AgIn5Se8 in F-43m by ML-r²SCAN+rVV10 -> width of the widest forbidden frequency range between phonon bands 3 cm⁻¹